Calculated results with some random noise added

Compound  Space group  System  Functional  Barrier to migration along the (0 0 1) plane [eV]
La2O3 (lanthanum sesquioxide)  #164  interstitial nickel (Ni_i) diffusion, hexagonal, neutral  approximate r²SCAN  0.62